LiLu2Mg2AsS4 (space group C2/m), (021) surface, from the bulk band edges; ML-HSE06; ionization potential 4.77 eV
RbTlAl2Cl8(0001) (space group R-3), from the bulk band edges; ML-HSE06; ionization potential 7.72 eV
TiFe(BO3)2(011) (space group P-1), from the bulk band edges; ML-r2SCAN+U; ionization potential 6.02 eV
PtAlTe(100) (space group P21/c), from the bulk band edges; ML-HSE06; ionization potential 5.28 eV
BaCuInS3(011) (space group Cmcm), from the bulk band edges; ML-HSE06; ionization potential 5.95 eV
Na2SnTeO6(010) (space group Pnn2), from the bulk band edges; ML-HSE06; ionization potential 8.38 eV
Ra5Ga6O14(11-2) (space group P21/c), from the bulk band edges; ML-HSE06; ionization potential 5.88 eV
CaMgAu4O8 (space group I-4), (100) surface, from the bulk band edges; ML-HSE06; ionization potential 7.66 eV
Li6Sn2O7(10-1) (space group P-1), from the bulk band edges; ML-r2SCAN; ionization potential 5.80 eV
ZnTiO3(10-14) (space group R-3), from the bulk band edges; ML-HSE06; ionization potential 8.32 eV
SrThF6 (space group Fm-3m), (111) surface, from the bulk band edges; ML-r2SCAN; ionization potential 9.53 eV
LaAs2(20-1) (space group P21/c), from the bulk band edges; ML-HSE06; ionization potential 3.94 eV
ScGa35N36(10-10) (space group P3m1), from the bulk band edges; ML-r2SCAN; ionization potential 5.92 eV
Y2MgBe12N6O7(010) (space group P1), from the bulk band edges; ML-HSE06; ionization potential 5.03 eV
ScMoN3 (space group P21/m), (001) surface, from the bulk band edges; ML-HSE06; ionization potential 6.88 eV
LaPr17Dy6O36(012) (space group P1), from the bulk band edges; ML-r2SCAN (remark: 4f levels left out); ionization potential 5.31 eV